Estimates, from a fitted model

ML-estimated Poisson's ratio
Rb3N is 0.35